Surrogate-model predictions

ML-estimated hybrid DFT (HSE06) gives Be substituting for B next to Ga substituting for B in h-BN (remark: shallow levels aren't counted) a transition level below conduction band (0/-1) of 4.35 eV. ML-predicted hybrid DFT (HSE06) predicts that Ga on Si's site next to S on Ge's site in zinc-blende SiGe in F-43m (an ordered alloy) (remark: shallow levels aren't counted) has a transition level below conduction band (+1/0) of 0.12 eV. ML-hybrid DFT (HSE06) predicts that Fe on Ge's site next to Y on Ge's site in rutile GeO2 in P42/mnm (remark: shallow levels aren't counted) has a transition level below conduction band (+1/0) of 3.09 eV. ML-predicted hybrid DFT (HSE06) predicts that F on O's site next to In on Si's site in HfSiO4 in I41/amd (remark: shallow levels aren't counted) has a transition level below conduction band (0/-2) of 1.54 eV. ML-estimated hybrid DFT (HSE06) gives K substituting for Si next to interstitial H in 3C-SiC in F-43m, cubic (remark: shallow levels aren't counted) a transition level below conduction band (+1/0) of 1.92 eV. ML-estimated hybrid DFT (HSE06) gives Ag on Zn's site next to Cu on Zn's site in wurtzite ZnO in P63mc (remark: shallow levels aren't counted) a transition level below conduction band (+1/0) of 2.26 eV. estimated hybrid DFT (HSE06) gives interstitial Cl next to interstitial Cl in 2H-AlN (remark: shallow levels aren't counted) a transition level below conduction band (+2/+1) of 3.09 eV. ML-estimated hybrid DFT (HSE06) gives Fe substituting for Ga next to Si substituting for O in beta-Ga2O3 in C2/m, monoclinic (remark: shallow levels aren't counted) a transition level below conduction band (+5/+4) of 3.16 eV. ML-predicted hybrid DFT (HSE06) predicts that Al substituting for Ti next to In substituting for Ti in antiferrodistortive TiSrO3 (remark: shallow levels aren't counted) has a transition level below conduction band (0/-2) of 2.85 eV. estimated hybrid DFT (HSE06) gives Si on Al's site next to interstitial Ni in α-Al2O3 in R-3c (remark: shallow levels aren't counted) a transition level below conduction band (+2/+1) of 4.36 eV. ML-estimated hybrid DFT (HSE06) predicts that F on N's site next to S on O's site in Si2N2O in Cmc21 (remark: shallow levels aren't counted) has a transition level below conduction band (+2/0) of 3.87 eV. surrogate hybrid DFT (HSE06) gives Cu substituting for Zr next to Ga substituting for Zr in monoclinic ZrO2 (remark: shallow levels aren't counted) a transition level below conduction band (0/-1) of 4.15 eV. ML-estimated hybrid DFT (HSE06) predicts that As substituting for Mg next to In substituting for Mg in rock-salt MgO (remark: shallow levels aren't counted) has a transition level below conduction band (+3/+2) of 4.48 eV. ML-estimated hybrid DFT (HSE06) predicts that N substituting for O next to Na substituting for Si in quartz (SiO2) in P3221, trigonal (remark: shallow levels aren't counted) has a transition level below conduction band (0/-1) of 4.99 eV. ML-estimated hybrid DFT (HSE06) gives Mg on Si's site next to Mn on Si's site in ZrSiO4 in I41/amd (remark: shallow levels aren't counted) a transition level below conduction band (+1/0) of 5.19 eV. estimated hybrid DFT (HSE06) gives Re substituting for In next to an O-site vacancy in bixbyite In2O3 (remark: shallow levels aren't counted) a transition level below conduction band (+3/+2) of 0.7 eV.